# Output of a DFT surrogate (not first-principles results)

Formula	Method	Remark	Result
amorphous Al47Si38Sr15 oxynitride with 13% N	ML-r²SCAN	a learned potential made the glass	predicted band gap E_g including band-tail states 3.6 eV
amorphous As11Si7S69Te13	ML-r²SCAN+D3	a learned potential made the glass	predicted bandgap energy with band tails omitted 1.7 eV
Ta0.69Si0.31O1.481N0.576 glass	ML-HSE	a learned potential made the glass	predicted band gap E_g including band-tail states 3.3 eV
(MgO)0.5(SiO2)0.41(SrO)0.09 glass	ML-r²SCAN	a learned potential made the glass	predicted band gap E_g including band-tail states 4.2 eV
Ga0.41Y0.33Sr0.26O0.803N0.378 glass	ML-HSE	a learned potential made the glass	predicted band gap E_g including band-tail states 3.2 eV
(MgO)0.652(SiO2)0.261(La2O3)0.087 glass	ML-r²SCAN	a learned potential made the glass	predicted band gap E_g including band-tail states 4.1 eV
amorphous As19Ge6Se54Te21	ML-HSE	a learned potential made the glass	predicted bandgap energy with band tails omitted 1.9 eV
Si13Sb7Te24Se56 glass (at.%)	ML-r²SCAN+D3	a learned potential made the glass	predicted bandgap energy with band tails omitted 1.4 eV
Si0.53Ta0.34Ti0.13O1.085N0.723 glass	ML-HSE	a learned potential made the glass	predicted band gap E_g including band-tail states 3.1 eV
Ge0.86Al0.14O1.577N0.236 glass	ML-HSE	a learned potential made the glass	predicted band gap E_g including band-tail states 3.9 eV
amorphous Si88Al12 oxide	ML-HSE	a learned potential made the glass	predicted band gap E_g including band-tail states 6.2 eV
amorphous Si52Ta29Y10Al9 oxide	ML-HSE	a learned potential made the glass	predicted band gap E_g including band-tail states 5.1 eV